Surrogate-model predictions

| compound | functional | remark | result |
|---|---|---|---|
| SiO₂(001) (P4₁2₁2) deposited on BiOI(001) | estimated r²SCAN+rVV10 | - | work of interfacial separation 0.21 J/m^2 |
| MgO(100) deposited on RbGeI₃(100) | estimated r²SCAN+rVV10 | - | work of interfacial separation 0.22 J/m^2 |
| TiAlN₂(001) [rock salt (100)] deposited on Al(100) | estimated r²SCAN+rVV10 | - | work of interfacial separation 2.19 J/m^2 |
| Pt₃Sn(111) deposited on lithium niobate-structured LiTaO₃(112̄0) | estimated r²SCAN+rVV10 | this method failed a lab check: a work of adhesion's change between two substrates | work of separation (WoS) 1.1 J/m^2 |
| ZrRu(100) deposited on Ta(110) | estimated r²SCAN+rVV10 | - | work of interfacial separation 5.37 J/m^2 |
| I4/mcm TiSb2(110) on P213 RhSi(100) | estimated r²SCAN+rVV10 | - | work of interfacial separation 1.96 J/m^2 |
| V₃B₄(110) deposited on MoP(101̄1) | estimated r²SCAN+rVV10 | - | work of interfacial separation 3.79 J/m^2 |
| Cmc21 BaZnF4(010) on P42/mnm GeO2(100) | estimated r²SCAN+rVV10 | - | work of interfacial separation 0.89 J/m^2 |
| TiRe(111) deposited on NiSi₂(111) | estimated r²SCAN+rVV10 | - | work of interfacial separation 4.57 J/m^2 |
| SrSnO₃(010) deposited on GaAs(100) | estimated r²SCAN+rVV10 | - | work of interfacial separation 1.53 J/m^2 |
| Nb₄O₅(201) deposited on Ac(111) | estimated r²SCAN+rVV10 | - | work of interfacial separation 2.34 J/m^2 |
| Au(111) deposited on CrB-structured YSi(010) | estimated r²SCAN+rVV10 | this method has passed no lab check, and failed one on pairs that react | work of separation (WoS) 2.52 J/m^2 |
| P63/mmc VP(10-10) on Pm-3m TbZn(100) | estimated r²SCAN+rVV10 | - | work of interfacial separation 2.95 J/m^2 |
| ErMg(110) deposited on Bi(0001) | estimated r²SCAN+rVV10 | - | work of interfacial separation 1.52 J/m^2 |
| P63/mmc TaS2(0001) on Pm-3m ScAl3(111) | estimated r²SCAN+rVV10 | - | work of interfacial separation 1.8 J/m^2 |
| Nb₂AlC(0001) deposited on CoGe₂(110) | estimated r²SCAN+rVV10 | - | work of interfacial separation 4.24 J/m^2 |
| FePt(100) deposited on TaTe₂(201̄) | estimated r²SCAN+rVV10 | - | work of interfacial separation 1.59 J/m^2 |
| ScS(100) deposited on Mn₂Au(001) | estimated r²SCAN+rVV10 | - | work of interfacial separation 1.65 J/m^2 |
| Ga(010) deposited on VSi-terminated A15-structured V₃Si(001) | estimated r²SCAN+rVV10 | this method has passed no lab check, and failed one on pairs that react | work of separation (WoS) 2.98 J/m^2 |
| CrO₂(110) deposited on Zr₃Te(101) | estimated r²SCAN+rVV10 | - | work of interfacial separation 3.6 J/m^2 |
| TiAl(101) deposited on As(0001) | estimated r²SCAN+rVV10 | - | work of interfacial separation 1.51 J/m^2 |
| Ta₂C(0001) deposited on MgCl₂(0001) | estimated r²SCAN+rVV10 | this method failed a lab check: work of separation | work of interfacial separation 0.2 J/m^2 |
| CsCl(100) deposited on NaErS₂(101̄4) | estimated r²SCAN+rVV10 | - | work of interfacial separation 0.4 J/m^2 |
| KMgH₃(100) deposited on Bi₂Al₄O₉(001) | estimated r²SCAN+rVV10 | - | work of interfacial separation 0.45 J/m^2 |
| NbRh₃(110) deposited on Hf₂Te(001) | estimated r²SCAN+rVV10 | - | work of interfacial separation 2.96 J/m^2 |
| Sn(110) deposited on Hf₃Si₂(110) | estimated r²SCAN+rVV10 | - | work of interfacial separation 3.07 J/m^2 |
| Pm-3m ScPt(110) on P6/mmm TiB2(10-12) | estimated r²SCAN+rVV10 | - | work of interfacial separation 3.17 J/m^2 |
| Ti₅Si₃(101̄0) deposited on YRh₂(100) | estimated r²SCAN+rVV10 | - | work of interfacial separation 3.88 J/m^2 |
| WSi₂(110) deposited on Cu₂SnTe₃(101) | estimated r²SCAN+rVV10 | - | work of interfacial separation 1.69 J/m^2 |
| YbIn(111) deposited on HoMg(110) | estimated r²SCAN+rVV10 | - | work of interfacial separation 2.02 J/m^2 |
| Lu(101̄0) deposited on hexagonal C(0001) | estimated r²SCAN+rVV10 | - | work of interfacial separation 1.12 J/m^2 |
| Al(100) deposited on CuRhO₂(011̄2) | estimated r²SCAN+rVV10 | this method failed a lab check: work of separation | work of interfacial separation 2.83 J/m^2 |